Estimated by a model fitted to DFT

When substitutional vanadium on the Si site paired with substitutional Ga on the Si site in 4H-silicon carbide is calculated with ML-HSE06, the pairing energy (neutral pair from neutral constituents, positive = bound) is 1.47 eV.
When substitutional La on the Hf site paired with substitutional Cd on the Hf site in monoclinic hafnia is calculated with ML-predicted HSE06, the pairing energy (E<sub>F</sub> = E<sub>v</sub> + E<sub>g</sub>/2, positive = bound) is -0.19 eV.